Output of a DFT surrogate.

- ScTa6Ga (P4/nmm, No. 129): ML-r2SCAN predicted bandgap 0.00 eV
- NaGaUCl6 (P-31c, No. 163): ML-r2SCAN+U formation energy from the elements -1.82 eV/atom
- Ag2CdSiTe4 (I-42m, No. 121), lithium-for-cadmium substitution: ML-DD-RSH-CAM (remark: further charges may be stable) (1-/0) level relative to the valence band maximum 0.02 eV
- NiSi/AlAs(110): ML-r2SCAN with HSE06 band edges (remark: this method failed a lab check) electron injection barrier 0.86 eV
- YGa on H-terminated diamond(110): ML-r2SCAN areal energy density of the interface 0.22 J m-2
- CsIr2O6 (Fd-3m, No. 227), neutral oxygen monovacancy, oxygen chemical potential at its upper limit: ML-r2SCAN E_form 1.43 eV
- TiN(001) on MoSi2(101): ML-r2SCAN+rVV10 (remark: this method failed a lab check) interfacial work of separation 1.85 J m-2
- orthorhombic CuSe2(001)/monoclinic GaTe(20-1) Schottky contact: ML-r2SCAN+rVV10 with HSE06 band edges (remark: this method failed a lab check) electron injection barrier 1.36 eV
- cubic TiC(100) deposited on cubic BeSe(100): ML-r2SCAN+rVV10 (remark: this method failed a lab check) interfacial work of separation 1.16 J m-2
- zinc gallium telluride (ZnGa2Te4) (I-4, No. 82): ML-HSEsol ε(0) 10.9
- Ca2SrIrO6 (C2/m, No. 12), for T = 300 K: ML-r2SCAN isotope-pure lattice thermal conductivity (LTC) 3.4 W/(m K)
- silicon strontium lanthanum oxynitride glass (Sr/(Si+Sr+La) = 0.11, La/(Si+Sr+La) = 0.08, N/(N+O) = 0.09): ML-r2SCAN (remark: a learned potential made the glass) predicted band gap including tail states 3.80 eV
- GaTiSbO6 (Imm2): ML-HSE06 predicted bandgap 3.58 eV
- solid solution of tellurium in molybdenum at a temperature of 650 K: ML-r2SCAN free energy change per solute atom on segregation from the bulk to grain boundaries -1.35 eV
- YNiGa4Al (P4/mmm, No. 123): ML-r2SCAN plasma frequency 5.60 eV
- Co/InGaAs2(001): ML-r2SCAN areal energy density of the interface 1.79 J m-2
- LiTa2Ni3B3 (Pnma), (011) surface: ML-r2SCAN ΔE_O* (r2SCAN) -2.35 eV
- tetragonal Nb4O5(100)/orthorhombic LaRhO3(100) Schottky contact, coincidence cell 2: ML-r2SCAN+rVV10 with HSE06 band edges (remark: this method failed a lab check) electron injection barrier 0.70 eV
- LaYO3/CaSnO3, coherently strained to (001)-oriented CaTiO3: an ML model of a dielectric-dependent hybrid + spin-orbit coupling (remark: this method failed a lab check) VBM of LaYO3 relative to CaSnO3 1.01 eV
- 68.9SnO2-11.1P2O5-20SrO glass (mol%): ML-r2SCAN (remark: a learned potential made the glass) static dielectric constant 11.9
- Zr3CuGe3(20-1) (C2/m, No. 12): ML-RPBE RPBE adsorption energy of Cl -1.84 eV
- Tl(0001) on TiSi(110) (FeB structure): ML-r2SCAN+rVV10 (remark: this method failed a lab check) interfacial work of separation 1.17 J m-2
- La9Fe2Bi2As9 (Pmma, No. 51): ML-r2SCAN+rVV10 shear modulus 39.5 GPa
- Ba6N3F2Cl (P-3m1): ML-r2SCAN+rVV10 electron band mass 0.64 m_0